Estimated by a model fitted to DFT

Calculations on a Si_{Hf}-Hfᵢ pair in ferroelectric orthorhombic HfO₂ with ML-estimated hybrid DFT (HSE06) yield a binding energy (positive if they attract) (Fermi level at the host's own trapped hole's level) of 1.07 eV.